Formula; Theory; Remark; CBM of the insulator relative to the semiconductor [eV]
a-B0.8Al0.2O1.9 on a gallium nitride substrate; ML-r2SCAN with hybrid band edges; "a learned potential made the glass; this method failed a lab check"; 4.48
a-Be0.6Ca0.4O0.73N0.18 on a 1L tungsten disulfide substrate; ML-r2SCAN with hybrid band edges; "a learned potential made the glass; this method failed a lab check"; 2.92
a-Ti0.8Ba0.2O1.8 on a Ge7Sn substrate; ML-r2SCAN with hybrid band edges; "a learned potential made the glass; this method failed a lab check"; 1.93
a-Y2Zr2O7 on a 1L tungsten disulfide substrate; ML-r2SCAN with hybrid band edges; "a learned potential made the glass; this method failed a lab check"; 2.51
a-Hf0.6Pr0.4O1.8 on a gallium nitride substrate; ML-r2SCAN with hybrid band edges; "a learned potential made the glass; this method failed a lab check; 4f levels left out"; 1.78
a-Dy0.9Si0.1O1.55 on a 4H-SiC substrate; ML-r2SCAN with hybrid band edges; "a learned potential made the glass; this method failed a lab check; 4f levels left out"; 0.23
a-AlGdO3 on a silicon substrate; ML-r2SCAN with hybrid band edges; "a learned potential made the glass; this method failed a lab check"; 1.77
a-Al0.7Si0.3O1.65 on a gallium antimonide substrate; ML-r2SCAN with hybrid band edges; "a learned potential made the glass; this method failed a lab check"; 2.90